Learned estimates of DFT results for known or invented materials (not calculations):

Compound & Space group & Method & Static dielectric constant \\
\hline
Na2Mo3O10 & C2/c & ML-r²SCANh & 8 \\
monoclinic Cs3KTi4Ge12O24 & C2/m & ML-PBEsol+U & 12 \\